Crystal  Space group  Method  Predicted E_gap [eV]
monoclinic Mg2Cr(SeO4)2·6H2O  P2_1/c  ML-r2SCAN+U  1.91